# Machine-learning estimates (not calculations)

compound; symmetry; system; theory; remark; result
film of RhSi on ZnSe(001); -; -; ML-DFT-r2SCAN; -; interfacial energy per unit area (γ_int) 1.62 J m-2
trigonal Ca₄Nb₂O₉ (101̄4); P3̄c1, trigonal; -; ML-DFT-r2SCAN; -; surface formation energy 1.00 J m-2
P-62m TaN(11-20) on I-42d AgInSe2(110); -; -; ML-r2SCAN+rVV10 with HSE06 band edges; this method failed a lab check; electron Schottky barrier 0.21 eV
Ca₂FeO₃I bilayer; -; -; ML-r2SCAN+rVV10; this method failed a lab check; interfacial work of separation 0.286 J m-2
orthorhombic Sc₂(SeO₃)₂(SeO₄); Cmc2₁, orthorhombic; -; ML-r2SCAN+D4; -; estimated band-gap energy 4.41 eV
monoclinic BiSbS₃ (010); P2₁/m, monoclinic; -; ML-DFT-r2SCAN; -; E_vac − E_VBM 5.72 eV
orthorhombic Hf₈BeBN₄ (001); Immm, orthorhombic; -; ML-RPBE; -; ΔE_S (RPBE) -3.34 eV
largely disordered AlHf/a-Al₂O₃, with 7 interfacial O atoms per nm²; -; -; ML-DFT-r2SCAN; a learned potential made the glass; work of separation with slabs frozen at the interface geometry 2.50 J m-2
Os(101̄0) contact to single-layer GaTe; -; -; ML-r2SCAN+rVV10 with HSE06 band edges; this method failed a lab check; electron Schottky barrier 0.85 eV
Cs2LiFeMoF9; P21; -; ML-DFT-HSE06; -; high-frequency relative permittivity 2.28
C12H12CoS; C2; -; ML-r2SCAN+rVV10; -; shear elastic modulus 5.7 GPa
Pt₃Sn(111)/Zr-terminated SrZrO₃(010) interface; -; -; ML-r2SCAN+rVV10; this method failed a lab check; ideal work of separation (W_sep) 1.22 J m-2
Ta₂Ni(110) [I4/mcm]/Ba₂MgWO₆(100) [Fm3̄m] Schottky contact; -; -; ML-r2SCAN+rVV10 with HSE06 band edges; this method failed a lab check; electron Schottky barrier 0.50 eV
Mg(0001) [P6₃/mmc]/LiOH(001) [P4/nmm] interface; -; -; ML-r2SCAN+rVV10; this method failed a lab check; separation work 0.16 J m-2
hexagonal Mo₃AsTe₃; P6₃/m, hexagonal; pair of As_Mo and Mo_As antisite defects, charge: 0; ML-r2SCAN+rVV10; -; E_f (close antisite pair) 4.67 eV
rhombohedral Hf₃ZrO; R3, rhombohedral; -; ML-DFT-r2SCAN; -; ΔE_f -1.17 eV per atom
BeSO; Pca21; (100) surface, from the bulk band edges; ML-DFT-HSE06; -; E_vac − E_VBM 6.74 eV
Nb₀.₈₇Ti₀.₀₈Ta₀.₀₅O₂.₄₆ glass; -; -; ML-r2SCAN with HSE06's shift; "a learned potential made the glass; this method failed a lab check"; estimated optical band gap (Tauc) 4.14 eV
CaCd2As2; P-3m1; Ca vacancy, in the growth that favours it most; ML-r2SCAN with HSE06 band edges; further charges may be stable; E_form (E_F at midgap) 0.42 eV
K(110)/LiYF₄(112) interface; -; -; ML-r2SCAN+rVV10 with HSE06 band edges; -; electron Schottky barrier 1.91 eV
Hf₃Pb/a-HfSiO₄; -; -; ML-DFT-r2SCAN; "a learned potential made the glass; this method failed a lab check"; effective work function (EWF) 4.02 eV
triclinic Ca₇In₂O₁₀ (010); P1̄, triclinic; from the bulk band edges; ML-DFT-r2SCAN; -; E_vac − E_VBM 4.80 eV
Al4CrMoAs2; P2/m; (101) surface; ML-DFT-r2SCAN; -; WF 4.41 eV
monoclinic Er₃PdSn₃; C2/m, monoclinic; -; ML-DFT-r2SCAN; -; compression modulus 83 GPa
Ni9Ir3Co4; Pm; (11-1) surface; ML-RPBE; -; RPBE adsorption energy of CO -1.81 eV
monolayer Bi2Te3 on Os(0001); -; -; ML-r2SCAN+rVV10; -; unrelaxed interfacial cleavage energy 1.92 J m-2
Fe₀.₃₅Cr₀.₁Nb₀.₀₆B₀.₄₉ glass; -; -; ML-DFT-r2SCAN; a learned potential made the glass; mass density 6.64 g/cm^3
ScPtSb(100) [F4̄3m]/CdS(112̄0) [P6₃mc] interface; -; -; ML-r2SCAN+rVV10; this method failed a lab check; separation work 1.05 J m-2
Ca2MgZrO6; P2/c; -; ML-r2SCAN+U; -; hole mass 4.1 m0
monoclinic Ba₇Sr₉ReO₁₈; P2₁/c, monoclinic; nitrogen-for-oxygen substitution; ML-DFT-HSE06; further charges may be stable; charge-state transition level (0/1-) referenced to the VBM 1.13 eV
BaY7Sc5; R-3m; -; ML-DFT-r2SCAN; -; ΔE_f 0.11 eV per atom
monoclinic SrCrIrP₂; Cm, monoclinic; -; ML-DFT-r2SCAN; -; ΔE_f -0.90 eV per atom